Properties predicted by machine learning

Ga2AuZn8 in Immm by ML-DFT-r2SCAN → elastic constant (C13) 69 GPa
La2Pt6AlSi in C2/m by ML-DFT-r2SCAN → absorption of a small sphere in water (400 to 700 nm) 15.1 μm²/μm³
Mn2NbSi2 in No. 15 by ML-DFT-r2SCAN → spin polarisation of current 3 %
a-Ga0.7Sn0.24Ca0.06Ox by ML-r2SCAN+rVV10 (remark: a learned potential made the glass) → mean bond length 1.980 Å